Crystal	Symmetry	Method	Result
Zr4RhCu	I422	ML-DFT (r2SCAN)	imaginary part of the interband dielectric function at 5 eV 8.8
Se$_{8}$H$_{6}$O$_{5}$Zn	Pca2$_{1}$	ML-r2SCAN+SOC	CB spin splitting 4.0 meV
ThCoNi$_{4}$	Cmmm	ML-DFT (r2SCAN)	figure of merit ρ$_{0λ}$ 13.9 ×10⁻¹⁶ Ω m²
CdGaAs$_{2}$PtW	P1	ML-r2SCAN+rVV10	volume-normalised absorption cross-section of a small spherical particle in water over 400–700 nm 9.2 μm²/μm³
Na$_{3}$AuSe$_{2}$	R$\bar{3}$c	ML-r2SCAN+SOC	r2SCAN E$_{g}$ w/ SOC 2.48 eV
Ba$_{3}$Cu$_{2}$Bi$_{4}$	C2/m	ML-r2SCAN+rVV10	formation energy with SOC -0.65 eV/atom
Bi$_{6}$GaAs$_{2}$Se$_{3}$	C2/m	ML-DFT (r2SCAN)	universal anisotropic index 3.2
CuPdSbSe$_{3}$	P2$_{1}$2$_{1}$2$_{1}$	ML-r2SCAN+SOC	CB spin splitting 16.2 meV
SmZn$_{12}$	I4/mmm	ML-DFT (r2SCAN)	Θ$_{D}$ 371 K
RbWOBr$_{4}$	C2/m	ML-r2SCAN+U+rVV10 shifted to the HSE06 gap	optical absorption edge at 1 μm⁻¹ (direct transitions only) 1.69 eV
BaPdPt	I4/mmm	ML-DFT (r2SCAN)	E$_{coh}$ per atom 4.56 eV/atom
Mo2CrN2	C2/m	ML-DFT (r2SCAN)	plasma frequency along the direction where it is lowest 1.83 eV